# Neural-network predictions for possibly hypothetical materials

- Ag2FeBO4 (C2221): ML-HSE06 formation energy per atom -1.3 eV per atom
- Cs2CaP2O6 (C2/m): ML-r2SCAN formation energy per atom -2.6 eV per atom
- La8MgHf4O20 (Pm): ML-r2SCAN formation energy per atom -3.7 eV per atom
- Cd6Bi3SbP2 (P-62m): ML-r2SCAN+rVV10 formation energy per atom 0.0 eV per atom
- Ti2TcB5 (Cm): ML-r2SCAN formation energy per atom -0.9 eV per atom
- Pd2Se3 (Pbcn): ML-r2SCAN+rVV10 formation energy per atom -0.3 eV per atom
- Ti2Ta2WN6 (C2/m): ML-r2SCAN formation energy per atom -1.3 eV per atom
- Zr6V2PdPt (P-42m): ML-r2SCAN formation energy per atom -0.3 eV per atom
- K2MgV2O7 (P42/mnm): ML-r2SCAN formation energy per atom -2.7 eV per atom
- Tl4In3AlS8 (Cc): ML-r2SCAN+rVV10 formation energy per atom -0.7 eV per atom
- BaCu(SO4)2 (P-1): ML-PBEsol formation energy per atom -1.7 eV per atom
- ScMgAg2 (P4/mmm): ML-r2SCAN formation energy per atom -0.2 eV per atom
- RhFeGaO4 (Fmm2): ML-r2SCAN formation energy per atom -1.5 eV per atom
- Ba4Ti3O10 (I4/mmm): ML-r2SCAN formation energy per atom -3.4 eV per atom
- Sr3V42Cu11Ag7 (P4332): ML-r2SCAN formation energy per atom 0.1 eV per atom
- NbW8In (I4/mmm): ML-PBEsol formation energy per atom 0.1 eV per atom
- Cr3Se8BrF3 (Ccce): ML-r2SCAN+rVV10 formation energy per atom -1.1 eV per atom
- BiNiSn6O16 (P2): ML-r2SCAN formation energy per atom -1.6 eV per atom
- Y6Ti2Zn3Ge11 (P-3m1): ML-r2SCAN formation energy per atom -0.7 eV per atom
- TiCo3P2 (C2/m): ML-r2SCAN formation energy per atom -0.7 eV per atom
- SnRh3 (Fm-3m): ML-r2SCAN+rVV10 formation energy per atom -0.2 eV per atom
- ZnP (P-1): ML-r2SCAN formation energy per atom -0.2 eV per atom
- Ta7Cr2Si8Pd7 (C2): ML-r2SCAN formation energy per atom -0.5 eV per atom
- Dy2Rh3Si (R-3m): ML-r2SCAN formation energy per atom -1.0 eV per atom